# ML estimates (not simulated directly)

ML-r2SCAN run on TiO(TeO4) in P4_2mc finished: shear modulus = 68 GPa